{"compound": "SiCoVO6", "space_group": "P-31c", "system": "T/K = 300", "method": "ML-r2SCAN+U", "isotopically pure lattice thermal conductivity [W/(m K)]": 15.2}
{"compound": "Ag3Mo2RhF7", "space_group": "Cmc21", "system": "at 300 K", "method": "ML-DFT (r2SCAN)", "isotopically pure lattice thermal conductivity [W/(m K)]": 1.21}
{"compound": "Ti9Al2GaO18", "space_group": "R3m", "system": "T/K = 300", "method": "ML-r2SCAN+U", "isotopically pure lattice thermal conductivity [W/(m K)]": 10.1}
{"compound": "K3Ba2NpSe6", "space_group": "C2/m", "system": "T/K = 300", "method": "ML-DFT (r2SCAN)", "isotopically pure lattice thermal conductivity [W/(m K)]": 1.43}
{"compound": "NaAlB2O5", "space_group": "C2/c", "system": "at 300 K", "method": "ML-DFT (r2SCAN)", "isotopically pure lattice thermal conductivity [W/(m K)]": 1.86}
{"compound": "SrSiP2", "space_group": "P41212", "method": "ML-r2SCAN+rVV10", "mean lattice thermal conductivity with one isotope of each element at 300 K by the Boltzmann equation in r2SCAN [W/(m K)]": 1.96}
{"compound": "La2Y3Ag5Te5Se5", "space_group": "P1", "system": "at 300 K", "method": "ML-DFT (r2SCAN)", "isotopically pure lattice thermal conductivity [W/(m K)]": 0.64}
{"compound": "Sr2CaO3", "space_group": "Cmce", "method": "ML-DFT (r2SCAN)", "mean lattice thermal conductivity with one isotope of each element at 300 K by the Boltzmann equation in r2SCAN [W/(m K)]": 6.3}
{"compound": "Hg2MnZnSe4", "space_group": "P1", "system": "temperature: 300", "method": "ML-r2SCAN+rVV10", "mean lattice thermal conductivity with one isotope of each element at 300 K by the Boltzmann equation in r2SCAN [W/(m K)]": 0.65}
{"compound": "Pb2GeTe3", "space_group": "P3m1", "system": "temperature: 300", "method": "ML-r2SCAN+rVV10", "mean lattice thermal conductivity with one isotope of each element at 300 K by the Boltzmann equation in r2SCAN [W/(m K)]": 0.91}
{"compound": "Zn2ZrO4", "space_group": "P2/c", "method": "ML-DFT (r2SCAN)", "mean lattice thermal conductivity with one isotope of each element at 300 K by the Boltzmann equation in r2SCAN [W/(m K)]": 5.5}
{"compound": "Rb4La3YHg4Se12", "space_group": "Pnma", "method": "ML-DFT (r2SCAN)", "mean lattice thermal conductivity with one isotope of each element at 300 K by the Boltzmann equation in r2SCAN [W/(m K)]": 0.49}
{"compound": "VTeO4", "space_group": "P21/c", "system": "T/K = 300", "method": "ML-r2SCAN+U+rVV10", "isotopically pure lattice thermal conductivity [W/(m K)]": 5.7}
{"compound": "Mg2PbSiAs4", "space_group": "I-4", "method": "ML-r2SCAN+rVV10", "mean lattice thermal conductivity with one isotope of each element at 300 K by the Boltzmann equation in r2SCAN [W/(m K)]": 8.5}
{"compound": "AgSc5O8", "space_group": "F-43m", "system": "T/K = 300", "method": "ML-DFT (r2SCAN)", "isotopically pure lattice thermal conductivity [W/(m K)]": 4.4}
{"compound": "Mg2CdSe3", "space_group": "Cm", "system": "T/K = 300", "method": "ML-DFT (r2SCAN)", "isotopically pure lattice thermal conductivity [W/(m K)]": 6.2}
{"compound": "CrWO4", "space_group": "P-1", "system": "at 300 K", "method": "ML-r2SCAN+U", "isotopically pure lattice thermal conductivity [W/(m K)]": 24.9}
{"compound": "Ga7BN8", "space_group": "Cm", "method": "ML-DFT (r2SCAN)", "mean lattice thermal conductivity with one isotope of each element at 300 K by the Boltzmann equation in r2SCAN [W/(m K)]": 49}
{"compound": "LiBa2GaGe4S8Cl8", "space_group": "C2", "method": "ML-DFT (r2SCAN)", "mean lattice thermal conductivity with one isotope of each element at 300 K by the Boltzmann equation in r2SCAN [W/(m K)]": 0.43}
{"compound": "KH2PO3Se", "space_group": "Cm", "system": "at 300 K", "method": "ML-DFT (r2SCAN)", "isotopically pure lattice thermal conductivity [W/(m K)]": 1.27}
{"compound": "ThHfZr4Si2O16", "space_group": "P2", "system": "temperature: 300", "method": "ML-DFT (r2SCAN)", "mean lattice thermal conductivity with one isotope of each element at 300 K by the Boltzmann equation in r2SCAN [W/(m K)]": 2.04}
{"compound": "ordered Ba0.8Sr0.2S", "space_group": "Immm", "system": "T/K = 300", "method": "ML-DFT (r2SCAN)", "isotopically pure lattice thermal conductivity [W/(m K)]": 4.7}
{"compound": "Mg2SnSiN4", "space_group": "I-4", "system": "T/K = 300", "method": "ML-DFT (r2SCAN)", "isotopically pure lattice thermal conductivity [W/(m K)]": 47}
{"compound": "ZrFeRhAl", "space_group": "F-43m", "system": "temperature: 300", "method": "ML-DFT (r2SCAN)", "mean lattice thermal conductivity with one isotope of each element at 300 K by the Boltzmann equation in r2SCAN [W/(m K)]": 21.7}